compound & symmetry & case & theory & remark & result \\
\hline
beta-trilithium arsenate & - & (230) surface, from the bulk band edges & ML-DFT-HSE06 & - & ionization potential 7.8 eV \\
Ga$_4$Cu$_3$ & Pc, no. 7 & (30-4) surface & ML-DFT-r2SCAN & - & work function 4.4 eV \\
film of Pd(111) on ZnO(10−10) (wurtzite type) & - & - & ML-r²SCAN+rVV10 & this method failed a lab check & work of separation 1.7 J/m² \\
K$_2$ZrCl$_3$F$_3$ & P-3, no. 147 & - & ML-DFT-HSE06 & - & predicted band gap 5.9 eV \\
Zn4BeS5 & I-4m2 & - & ML-DFT-r2SCAN & - & mean lattice thermal conductivity with one isotope of each element at 300 K by the Boltzmann equation in r2SCAN 20 W/(m K) \\
amorphous Sn59Ti29Co12 oxide & - & - & ML-r²SCAN+rVV10 & a learned potential made the glass & formation energy -2.2 eV/atom \\
β-AlGaO$_3$/β-(Al$_x$Ga$_{1-x}$)$_2$O$_3$ (x = 0.375) heterostructure on β-Al$_{0.75}$In$_{0.25}$GaO$_3$(001) & - & - & an ML model of a dielectric-dependent hybrid+SOC & this method failed a lab check & hole barrier from the first layer into the second -0.1 eV \\
Ca$_4$MgS$_5$ & I4/mmm, no. 139 & Pd on the S site (PdS), at the chemical potential limit most favorable to the defect & ML-r²SCAN with HSE06 band edges & further charges may be stable & formation energy with Fermi level in mid gap 1.8 eV \\
NiSe & R3m & - & ML-DFT-HSE06 & - & predicted band gap 0.0 eV \\
K$_2$Rb$_3$SnP$_3$ & P-1, no. 2 & (10-1) surface, from the bulk band edges & ML-r²SCAN+rVV10 & - & ionization potential 2.1 eV \\
amorphous Cr57Si29Zr7Ti7 oxide & - & - & ML-r²SCAN+rVV10 & a learned potential made the glass & density 3.6 g/cm³ \\
R-3m AgInO2(01-12) on I41/amd ScVO4(101) & - & - & ML-r²SCAN+rVV10 & this method failed a lab check & work of separation 0.9 J/m² \\
Ba$_2$Ni$_6$O$_{13}$ & C2/m, no. 12 & - & ML-r²SCAN+U & - & hole mass 5 m_e \\
amorphous As$_{22}$Sb$_{54}$Se$_{24}$ (at.%) & - & - & ML-DFT-r2SCAN & a learned potential made the glass & static dielectric constant 36 \\
CdAs$_2$Cl$_2$ & I-42d, no. 122 & - & ML-r²SCAN+rVV10 & without LO-TO splitting & highest zone-center phonon frequency 291 cm⁻¹ \\
Si$_{0.6}$Ba$_{0.4}$O$_{1.6}$/Ge & - & - & ML-r²SCAN with hybrid band edges & a learned potential made the glass; this method failed a lab check & electron barrier 3.3 eV \\
La5Si6Ge4S12O18 & P4/mmm & - & ML-DFT-r2SCAN & - & predicted band gap 0.1 eV \\
KRbHg2BiRhCl12 & P-43n & - & ML-r²SCAN+rVV10 & - & formation energy -1.3 eV per atom \\
K$_3$TlY$_2$S$_6$ & C2/m, no. 12 & (100) surface & ML-DFT-r2SCAN & - & ionization potential 4.9 eV \\
Nd$_4$YTbTa$_2$N$_8$ & P1, no. 1 & (001) surface & ML-DFT-r2SCAN & - & adsorption energy of H by r2SCAN -0.7 eV \\
Tm$_6$CoBi$_2$ & P-62m, no. 189 & - & ML-r²SCAN+rVV10 & - & bulk modulus 65 GPa \\
In$_x$Al$_{1-x}$N (x = 0.3125)/InN heterostructure on GaN(10−10) & - & - & ML-HSE06+SOC & this method failed a lab check & hole barrier from the first layer into the second -0.8 eV \\
amorphous Al$_{0.83}$Si$_{0.17}$O$_{1.23}$N$_{0.23}$ & - & - & ML-r²SCAN with HSE06's shift & a learned potential made the glass; this method failed a lab check & predicted Tauc gap 5.2 eV \\
In$_6$Ga$_2$Cl & Fm-3m, no. 225 & - & ML-DFT-r2SCAN & - & formation energy -0.1 eV per atom \\